R3m Ga3PO7(11-20) on Ccce AuSn4(010) was studied in ML-r2SCAN+rVV10 (remark: this method failed a lab check), where its work of separation equals 1.26 J/m².
Within ML-r2SCAN+rVV10, R-3c Ti2O3(11-20) on Pm-3m AuZn(111), fit 4 (remark: this method failed a lab check) is found to have a work of separation of 1.33 J/m².
C2/m NiPS3(001) on R-3m Bi2Te2S(0001) was studied in ML-r2SCAN+rVV10 (remark: this method failed a lab check), where its work of separation equals 0.26 J/m².
Within ML-r2SCAN+rVV10, hexagonal AuSn(10-10) on cubic GaAs(100) (remark: this method failed a lab check) is found to have a work of separation of 1.23 J/m².
B2 TiRe(110) on orthorhombic GeAsSe(001) was studied in ML-r2SCAN+rVV10 (remark: this method failed a lab check), where its work of separation equals 2.36 J/m².
Within ML-r2SCAN+rVV10, hexagonal Re(0001) on orthorhombic Bi2GeO5(100) (remark: this method failed a lab check) is found to have a work of separation of 2.45 J/m².
Within ML-r2SCAN+rVV10, cubic InAs(110) on P-AuBr(001) (remark: this method failed a lab check) is found to have a work of separation of 0.20 J/m².
cubic Rb2O(111) on cubic PbTe(111) was studied in ML-r2SCAN+rVV10 (remark: this method failed a lab check), where its work of separation equals 0.79 J/m².